Surrogate-model predictions

Q: What does ML-estimated r2SCAN+rVV10 give for Fd-3m NdMg2(111) on P-3m1 CaCd2Sb2(0001) (remark: this method failed a lab check: work of separation)?
A: The work of separation is 1.7 J/m².

Q: What does ML-estimated r2SCAN+rVV10 give for cubic ErMg(111) on a hexagonal WN(10-10) substrate?
A: The work of separation is 3.1 J/m².

Q: What does ML-estimated r2SCAN+rVV10 give for hexagonal Hf2S(0001) on a tetragonal Pt2Si(100) substrate?
A: The work of separation is 4.5 J/m².

Task: estimate the ML-estimated r2SCAN+rVV10 result for Cmcm YGe(001) on Im-3m K(100).
Answer: work of separation 0.6 J/m²

Task: estimate the ML-estimated r2SCAN+rVV10 result for rhombohedral LaCuO3(10-14) on a cubic HfMo2(100) substrate.
Answer: work of separation 5 J/m²

Q: What does ML-estimated r2SCAN+rVV10 give for cubic ZrMo2(100) on an orthorhombic CaTiO3(010) substrate (remark: this method failed a lab check: work of separation)?
A: The work of separation is 3 J/m².

Task: estimate the ML-estimated r2SCAN+rVV10 result for cubic ThGe(100) on a cubic GaN(100) substrate (remark: this method failed a lab check: work of separation).
Answer: work of separation 3.7 J/m²

Q: What does ML-estimated r2SCAN+rVV10 give for cubic ZnSe(100) on a cubic KMgF3(110) substrate?
A: The work of separation is 0.5 J/m².

Q: What does ML-estimated r2SCAN+rVV10 give for tetragonal Zr2Ni(110) on a cubic Al(111) substrate?
A: The work of separation is 3.3 J/m².

Q: What does ML-estimated r2SCAN+rVV10 give for orthorhombic Ag2SeO4(011) on a cubic AlAs(110) substrate?
A: The work of separation is 1.7 J/m².

Task: estimate the ML-estimated r2SCAN+rVV10 result for P4/mmm CuAu(110) on P6/mmm LaZn5(10-10).
Answer: work of separation 2.7 J/m²

Q: What does ML-estimated r2SCAN+rVV10 give for trigonal Ag2F(10-10) on a cubic MgAu(111) substrate?
A: The work of separation is 2.6 J/m².

Task: estimate the ML-estimated r2SCAN+rVV10 result for cubic ScNi2(110) on a monoclinic ZnWO4(010) substrate (remark: this method failed a lab check: work of separation).
Answer: work of separation 2.1 J/m²

Task: estimate the ML-estimated r2SCAN+rVV10 result for tetragonal Rb2CaH4(001) on a cubic Li2AgSb(110) substrate.
Answer: work of separation 0.5 J/m²

Q: What does ML-estimated r2SCAN+rVV10 give for cubic VN(100) on a tetragonal TaAs(001) substrate?
A: The work of separation is 3 J/m².

Task: estimate the ML-estimated r2SCAN+rVV10 result for trigonal La2O3(0001) on an orthorhombic BaTiO3(100) substrate.
Answer: work of separation 1.6 J/m²

Q: What does ML-estimated r2SCAN+rVV10 give for P63/mmc Mg(10-10) on Pmn21 Cu3PSe4(110) (remark: this method failed a lab check: work of separation)?
A: The work of separation is 1.1 J/m².

Task: estimate the ML-estimated r2SCAN+rVV10 result for Fm-3m Au(110) on R-3m Pt3Te4(0001).
Answer: work of separation 1.3 J/m²

Q: What does ML-estimated r2SCAN+rVV10 give for the B-terminated W2B(001)–Mg(0001) interface (remark: this method has passed no lab check, and failed one on pairs that react)?
A: The work of separation is 2.4 J/m².

Task: estimate the ML-estimated r2SCAN+rVV10 result for Pnma GdAlO3(110) on P6322 BaAl2O4(0001).
Answer: work of separation 2.5 J/m²

Q: What does ML-estimated r2SCAN+rVV10 give for cubic ThN(100) on a monoclinic Pt6Si5(001) substrate?
A: The work of separation is 2.9 J/m².

Task: estimate the ML-estimated r2SCAN+rVV10 result for orthorhombic Nb2B3(010) on an orthorhombic LaRh(010) substrate.
Answer: work of separation 2.5 J/m²

Q: What does ML-estimated r2SCAN+rVV10 give for P-3m1 CaCd2As2(0001) on P63/mmc BN(0001)?
A: The work of separation is 0.4 J/m².

Task: estimate the ML-estimated r2SCAN+rVV10 result for F-43m BAs(111)B on Fm-3m BaTe(100).
Answer: work of separation 0.6 J/m²